ML-r²SCAN+rVV10 shifted to the HSE06 gap predicts that Na2SnIBr5 (space group I4mm) has a refractive index at 589 nm (E ⊥ c) of 2.03.